Please note that all values here are machine-learned estimates of the indicated method's results, not actual calculations or measurements. Some random noise has been added.

The ML-hybrid DFT (HSE06) value of the binding energy Eb (neutral pair from neutral constituents, > 0 is attractive) for interstitial lithium paired with silver on a lattice site in diamond-cubic Ge is 0.9 eV.
Going by ML-hybrid DFT (HSE06), the overall binding energy for a complex of one vacancy and three P and one B on adjoining lattice sites in Si (remark: all defects neutral) should be 5.67 eV.
For an extra Na atom between lattice sites trapped by a vacancy decorated with four Ge on adjacent substitutional sites in diamond cubic Si, the sequential binding energy (energy with which the preformed neutral cluster holds one further neutral interstitial) expected from ML-hybrid DFT (HSE06) is 2.26 eV.
We report the ML-hybrid DFT (HSE06) pair binding energy (energy cost of separating the pair) for neutral defects for a Cu dopant on a Ge site neighboring a Pt interstitial defect in zinc-blende SiGe (ordered alloy structure) as 1.11 eV.
This section concerns the vacancy-dopant cluster Sn2BeV in Si-I (remark: all defects neutral), whose cumulative binding energy in ML-hybrid DFT (HSE06) is 3.5 eV.
At the ML-hybrid DFT (HSE06) level, the complex binding energy (isolated defects minus complex) for neutral defects for Au on Si's site next to Fe on Si's site in zinc-blende SiGe (F-43m, an ordered alloy) is 0.15 eV.
The ML-hybrid DFT (HSE06) pair binding energy (neutral defects, positive means attraction) for a nearest-neighbor Sr_Ge–Mg_Ge pair in diamond-cubic germanium (Fd-3m, No. 227) is 2.1 eV.
Based on ML-hybrid DFT (HSE06), the binding energy (positive if they attract) (between neutral defects) for a substitutional P impurity at the Si site complexed with a substitutional Re impurity at the Si site in zinc-blende SiGe (alloy with ordered site occupancy) is estimated at about 1.45 eV.
If ML-hybrid DFT (HSE06) is used for the As2GaV cluster in diamond cubic Si (Fd-3m) (remark: all defects neutral), the resulting total vacancy-dopant binding energy is 4.5 eV.
For a substitutional cobalt impurity complexed with interstitial lithium (Co_{Ge}–Li_{i}) in diamond-cubic germanium, the binding energy (positive if they attract) (between neutral defects) expected from ML-hybrid DFT (HSE06) is 1.1 eV.
Evaluating the binding energy Eb (neutral defects, positive means attraction) for the O-W pair (O_Si–W_Ge) in zinc-blende SiGe (alloy in an ordered configuration) with ML-hybrid DFT (HSE06) gives about 2.80 eV.
The ML-hybrid DFT (HSE06) prediction for the binding energy (positive if they attract) (between neutral defects) of interstitial hydrogen complexed with interstitial nitrogen in α-germanium is 3.0 eV.
Using ML-hybrid DFT (HSE06), we find that the complex binding energy (energy released on pairing) for neutral defects for a complex of Nb incorporated on the Ge sublattice and a F interstitial in zincblende SiGe (atomically ordered alloy) is about 2.1 eV.
ML-hybrid DFT (HSE06) binding energy (positive if they attract) (between neutral defects) for the Re-Sn pair (Re(Ge)–Sn(Ge)) in zinc blende Si₀.₅Ge₀.₅ (ordered alloy structure): 0.5 eV.
Checked the ML-hybrid DFT (HSE06) vacancy-dopant cluster binding energy (amount by which the neutral cluster lies below all its isolated neutral parts) for a monovacancy with one Mg and one Ga substituted in its first shell in Si and got about 3.65 eV.
Based on ML-hybrid DFT (HSE06), the binding energy E_b for neutral pair from neutral constituents (positive = bound) for the Pd–Au complex (Pd_Ge–Au_Ge) in zincblende Si0.5Ge0.5 (an ordered alloy) is estimated at 0.6 eV.
The entry for a Ca–Fe defect pair (Ca_Ge–Fe_Si) in zinc-blende SiGe (F-43m, No. 216, an ordered alloy) records the ML-hybrid DFT (HSE06) E_bind for neutral defects (isolated defects minus complex) as 1.8 eV.
For the Ru interstitial added to the dopant-decorated vacancy Si4V in diamond-cubic Ge (Fd-3m) (remark: all defects neutral), ML-hybrid DFT (HSE06) gives the interstitial trapping energy as about 4.8 eV.
